Properties predicted by machine learning for possibly hypothetical materials:

crystal, functional, remark, mean coordination of the cations
"amorphous Zn–Ti–Ca–In–O (29.2 at.% Zn, 8.5 at.% Ti, 4 at.% Ca, 3.1 at.% In and 55.1 at.% O)", ML-r2SCAN+rVV10, a learned potential made the glass, 4.67
"amorphous Zn–Ge–Al–W–O (30 at.% Zn, 6.9 at.% Ge, 3 at.% Al, 3 at.% W and 57.2 at.% O)", ML-r2SCAN+rVV10, a learned potential made the glass, 4.36
"amorphous Zn–Sn–Al–O (25.2 at.% Zn, 11.5 at.% Sn, 6 at.% Al and 57.3 at.% O)", ML-r2SCAN+rVV10, a learned potential made the glass, 4.75
"amorphous Al–Ca–Zr–Hf–O (29.5 at.% Al, 4.8 at.% Ca, 4 at.% Zr, 1.6 at.% Hf and 60.2 at.% O)", ML-r2SCAN+rVV10, a learned potential made the glass, 4.98
"amorphous Hf–La–Al–Zr–O (17.5 at.% Hf, 10.4 at.% La, 4.3 at.% Al, 3.6 at.% Zr and 64.2 at.% O)", ML-r2SCAN+rVV10, a learned potential made the glass, 6.32
"amorphous Si–Ba–Sr–O–N (20.2 at.% Si, 14.8 at.% Ba, 6.2 at.% Sr, 53.5 at.% O and 5.3 at.% N)", ML-r2SCAN+rVV10, a learned potential made the glass, 5.60
"amorphous B–Si–Al–O (16.3 at.% B, 15.2 at.% Si, 5.5 at.% Al and 63 at.% O)", ML-r2SCAN+rVV10, a learned potential made the glass, 3.57
"amorphous Ti–Sc–Sn–Zr–O (22.3 at.% Ti, 5.5 at.% Sc, 4.8 at.% Sn, 1.7 at.% Zr and 65.8 at.% O)", ML-r2SCAN+rVV10, a learned potential made the glass, 5.85
"amorphous Al–Ti–Sc–O (24.3 at.% Al, 9.9 at.% Ti, 3.8 at.% Sc and 62 at.% O)", ML-r2SCAN+rVV10, a learned potential made the glass, 5.04
"amorphous Y–Al–O–N (40.8 at.% Y, 5.6 at.% Al, 22 at.% O and 31.7 at.% N)", ML-r2SCAN+rVV10, a learned potential made the glass, 5.17
"amorphous Al–La–O–N (25.7 at.% Al, 20.2 at.% La, 24.9 at.% O and 29.2 at.% N)", ML-r2SCAN+rVV10, a learned potential made the glass, 4.97
"amorphous Al–Sn–O (29.4 at.% Al, 8.8 at.% Sn and 61.8 at.% O)", ML-r2SCAN+rVV10, a learned potential made the glass, 4.97
"amorphous Zr–Hf–Sr–O (22.6 at.% Zr, 6.7 at.% Hf, 6 at.% Sr and 64.7 at.% O)", ML-r2SCAN+rVV10, a learned potential made the glass, 6.50
"amorphous Zr–Sr–O–N (30.9 at.% Zr, 5.9 at.% Sr, 54.4 at.% O and 8.9 at.% N)", ML-r2SCAN+rVV10, a learned potential made the glass, 6.31
amorphous Ta51Zn23Y13Nb13 oxide, ML-r2SCAN+rVV10, a learned potential made the glass, 5.62
amorphous N57Pb15Y15Si13 oxide, ML-r2SCAN+rVV10, a learned potential made the glass, 4.71
"amorphous Hf–Al–Te–O (19.1 at.% Hf, 8.7 at.% Al, 7 at.% Te and 65.2 at.% O)", ML-r2SCAN+rVV10, a learned potential made the glass, 5.50
amorphous Al74W12Y7Hf7 oxide, ML-r2SCAN+rVV10, a learned potential made the glass, 4.96
"amorphous Si–Zr–W–O (25.6 at.% Si, 3.9 at.% Zr, 2.9 at.% W and 67.6 at.% O)", ML-r2SCAN+rVV10, a learned potential made the glass, 4.25
"amorphous Ta–Zr–Ge–O (13.7 at.% Ta, 11.8 at.% Zr, 5.6 at.% Ge and 68.9 at.% O)", ML-r2SCAN+rVV10, a learned potential made the glass, 5.73
"amorphous Hf–Ba–O (27.3 at.% Hf, 9.1 at.% Ba and 63.6 at.% O)", ML-r2SCAN+rVV10, a learned potential made the glass, 6.47
amorphous Ti38Si26Ge19Zr17 oxide, ML-r2SCAN+rVV10, a learned potential made the glass, 4.87
amorphous N65Ge20Si15 oxide, ML-r2SCAN+rVV10, a learned potential made the glass, 4.15
"amorphous Mg–Ca–Hf–O–N (35.9 at.% Mg, 8.8 at.% Ca, 7.3 at.% Hf, 25.4 at.% O and 22.6 at.% N)", ML-r2SCAN+rVV10, a learned potential made the glass, 4.62